Estimates for ideal, clean interfaces

| Formula | Method | Remark | Work of separation (WoS) [J/m^2] |
|---|---|---|---|
| rhombohedral cesium dichloroiodide (01-12) on an orthorhombic perovskite yttrium scandate (110) substrate | surrogate r²SCAN+rVV10 | - | 0.5 |
| tetragonal molybdenum disilicide (001) on a thortveitite-type indium disilicate (010) substrate | surrogate r²SCAN+rVV10 | this method failed a lab check: work of separation | 2.5 |